Estimated by a model fitted to DFT

ML-estimated HSE06 run on α-quartz SiO2 (P3221), B replacing a Si atom paired with interstitial Cu finished: fixed-charge binding energy for B_Si(-1) + Cu_i(-1) → B_Si–Cu_i(-2) = -0.35 eV
ML-predicted HSE06 run on 4H-SiC, Zn_C substitutional defect immediately neighbouring a vacant C site (remark: shallow levels aren't counted) finished: -1/-2 level, VBM-referenced = 2.47 eV
ML-estimated HSE06 run on Si2N2O (Cmc21), complex of La in place of one Si atom and Mo at a Si site (remark: shallow levels aren't counted) finished: ε(0/-1) − E_V = 3.1 eV
ML-estimated HSE06 run on bixbyite In2O3, Sc on In's site next to interstitial F finished: pair binding energy at total charge -1 = 0.29 eV
surrogate HSE06 run on cubic BN, Si_B-Ta_B complex finished: binding energy (positive if they attract) (Si_B(+1) + Ta_B(0) → Si_B–Ta_B(+1)) = 0.47 eV
ML-predicted HSE06 run on tetragonal SrTiO3 (I4/mcm), Be interstitial adjacent to Ca occupying one Sr site finished: binding energy when E_F lies at the host's own trapped hole's level = 0.02 eV
ML-HSE06 run on wurtzite GaN (P63mc), nearest-neighbour configuration of the K-on-Ga substitution and the C-on-N substitution (remark: shallow levels aren't counted) finished: charge transition level (+4/+2) below the conduction band minimum = 2.57 eV
estimated HSE06 run on InGaZnO4 (P2/m), Co_i interstitial beside Sc substituting for In, an ordered alloy (remark: shallow levels aren't counted) finished: location of ε(+3/+2) above the valence band edge = 0.37 eV
ML-predicted HSE06 run on ZrO2, +1 state of Na in interstitial configuration, tetragonal finished: migration barrier = 1.94 eV
surrogate HSE06 run on HfO2 (P21/c), Si migration by the interstitial mechanism, monoclinic, charge 0 finished: kinetic barrier to long-range diffusion = 2.32 eV
ML-estimated HSE06 run on Hf0.5Zr0.5O2 in hafnia's polar orthorhombic form, with Hf and Zr in alternate (001) planes, B at a Hf site paired with O at a Hf site (remark: shallow levels aren't counted) finished: transition level above valence band (+2/+1) = 0.86 eV
estimated r2SCAN run on ZnSe (F-43m), interstitial Pd diffusion, zinc-blende, charge +2 finished: long-range migration barrier = 0.68 eV
estimated HSE06 run on bulk 2H-WSe2, one N atom in an interstitial position as a nearest neighbour of B occupying one W site (remark: shallow levels aren't counted) finished: ε(0/-1) − E_V = 0.69 eV
surrogate HSE06 run on cubic diamond (C), B on C's site next to La on C's site (remark: shallow levels aren't counted) finished: (0/-1) level measured from the valence band maximum = 3.38 eV
estimated HSE06 run on beta-Si3N4, C substituting for N next to a single In atom replacing Si finished: defect-pair binding energy for C_N(+1) + In_Si(-1) → C_N–In_Si(0) = 1.01 eV
ML-predicted HSE06 run on CdTe (F-43m), Be migration by the vacancy mechanism, zinc-blende, on Cd's site, paired with a vacancy of Cd, charge -2 finished: kinetic barrier to long-range diffusion = 1.61 eV
ML-estimated HSE06 run on cubic Sc2O3 (Ia-3), nearest-neighbour pair of Te at a site normally held by O and one C atom in place of a host O atom finished: binding energy of the neutral pair = 1.87 eV
ML-estimated HSE06 run on Al2O3 (C2/m), vacancy-mediated Te diffusion, θ-phase, on O's site, paired with a vacancy of O, charge -2 finished: migration barrier = 4.75 eV
estimated HSE06 run on silicon, Pd at a site normally held by Si adjacent to the Se-on-Si substitution finished: fixed-charge binding energy (q = +1) = 1.34 eV
surrogate HSE06 run on hexagonal La2O3 (P-3m1), single C atom replacing La and C occupying one La site side by side (remark: shallow levels aren't counted) finished: +4/+3 charge-state transition energy above the VBM = 0.61 eV
surrogate HSE06 run on β-Ga2O3, zirconium in place of one gallium atom paired with a Ni_i interstitial finished: pair binding energy at total charge +2 = -0.5 eV
estimated HSE06 run on rhombohedral LaAlO3, Ba on La's site next to Sb on La's site finished: binding energy with pair and constituents neutral = 2.84 eV
ML-estimated HSE06 run on wurtzite AlN (P63mc), Hf on Al's site next to Sn on Al's site finished: complex binding energy for total charge -1 = 1.21 eV
surrogate HSE06 run on zinc-blende ZnS, first-neighbour pair formed by the Si-on-Zn substitution and an extra Cu atom between lattice sites finished: pair binding energy for a Fermi level at the valence band's top = -1.18 eV
ML-HSE06 run on fluorite CaF2, N_i-O_i pair finished: binding energy of the neutral pair = 1.19 eV
ML-r2SCAN run on SiGe (F-43m), Nb migration by the interstitial mechanism, ordered zinc-blende, charge +1 finished: migration energy = 1.7 eV
ML-estimated r2SCAN run on bulk 2H-WS2, 0 state of the interstitial Pd atom finished: rate-limiting migration barrier = 0.84 eV
estimated HSE06 run on bixbyite Y2O3, In atom occupying an Y site paired with Sb at an Y site (remark: shallow levels aren't counted) finished: ε(-2/-3) above the valence band maximum = 5.48 eV
surrogate HSE06 hybrid DFT run on ceria (cerium dioxide) (Fm-3m), substitutional Mg on the Ce site neighboring an interstitial vanadium atom finished: binding energy (Mg_Ce²⁻ + vanadium_i⁺ → (Mg_Ce-vanadium_i)⁻, positive if bound) = 1.33 eV
ML-predicted HSE06 run on zinc-blende InP, Ga_P-C_i pair finished: binding energy evaluated at the conduction band's bottom = 0.71 eV
ML-estimated HSE06 run on rutile GeO2 (P42/mnm), O monovacancy as a nearest neighbour of one Cu atom in an interstitial position (remark: shallow levels aren't counted) finished: ε(+3/+1) above the valence band maximum = 1.82 eV
ML-estimated HSE06 run on zinc-blende AlAs, In_Al-K_i complex finished: binding energy (positive if they attract) (In_Al(0) + K_i(+1) → In_Al–K_i(+1)) = 0.11 eV